# Approximate values from a learned model for possibly hypothetical materials (not simulated directly)

Calculations on a V_Ge center in orthorhombic PbGeS₂ (Pmc2₁) (at the allowed chemical potentials that minimize its formation energy) with ML-r²SCAN+rVV10 with HSE06 band edges (remark: further charges may be stable) yield a formation energy for E_F in the middle of the band gap of 0.36 eV.